# Machine-learning estimates for materials that may not exist (not simulated directly)

orthorhombic WRh₆Zn₅ in Cmmm, #65 was studied in ML-r²SCAN, where its average linear thermal expansivity at room temperature equals 10 ppm/K.
trigonal Mo₂N in P-31m, #162 was studied in ML-r²SCAN, where its average linear thermal expansivity at room temperature equals 6 ppm/K.
monoclinic Au₃Ga₂Te₄ in C2/c, #15 was studied in ML-r2SCAN, quasi-harmonic to first order, where its r2SCAN-calculated average linear thermal expansivity at room temperature equals 12 ppm/K.
hexagonal NiTi₂V₂N₃ in P6₃/mmc, #194 was studied in ML-r2SCAN, quasi-harmonic to first order, where its r2SCAN-calculated average linear thermal expansivity at room temperature equals 8 ppm/K.
orthorhombic CaDyScSe₄ in Pnma, #62 was studied in ML-r²SCAN, where its average linear thermal expansivity at room temperature equals 12 ppm/K.
Within ML-r²SCAN, orthorhombic BeP₂ in Pna2₁, #33 is found to have an average linear thermal expansivity at room temperature of 5 ppm/K.
Within ML-r2SCAN, quasi-harmonic to first order, Al2Si2O7 in C2/c is found to have a r2SCAN-calculated average linear thermal expansivity at room temperature of 2 ppm/K.
Within ML-r2SCAN, quasi-harmonic to first order, hexagonal Zr₂Se in P6₃/mmc, #194 is found to have a r2SCAN-calculated average linear thermal expansivity at room temperature of 8 ppm/K.
monoclinic UO₃ in P2₁/m, #11 was studied in ML-r2SCAN+rVV10, where its average linear thermal expansivity at room temperature equals 8 ppm/K.
orthorhombic Lu₂TiO₅ in Cmc2₁, #36 was studied in ML-r2SCAN, quasi-harmonic to first order, where its r2SCAN-calculated average linear thermal expansivity at room temperature equals 5 ppm/K.
orthorhombic BaYb₂O₄ in Pnma, #62 was studied in ML-r²SCAN, where its average linear thermal expansivity at room temperature equals 10 ppm/K.
Within ML-r2SCAN, quasi-harmonic to first order, hexagonal Y₂Co₃Ru in P6₃/mmc, #194 is found to have a r2SCAN-calculated average linear thermal expansivity at room temperature of 12 ppm/K.
Within ML-r2SCAN, quasi-harmonic to first order, orthorhombic K₂Zn₃Se₄ in Ibam, #72 is found to have a r2SCAN-calculated average linear thermal expansivity at room temperature of 22 ppm/K.
Within ML-r2SCAN+rVV10, quasi-harmonic to first order, tetragonal CdGeN₂ in I-42d, #122 is found to have a r2SCAN-calculated average linear thermal expansivity at room temperature of 4 ppm/K.
Ga4TeSeS4 in C2/m was studied in ML-r²SCAN, where its average linear thermal expansivity at room temperature equals 11 ppm/K.
hexagonal Rh₃Ge in P6₃/mmc, #194 was studied in ML-r2SCAN, quasi-harmonic to first order, where its r2SCAN-calculated average linear thermal expansivity at room temperature equals 11 ppm/K.